For Sr₂PbPtO₆: ML-estimated fundamental gap ≈ 2.02 electron volts
For Na₄O₄Zr: ML-estimated compression modulus ≈ 64 gigapascals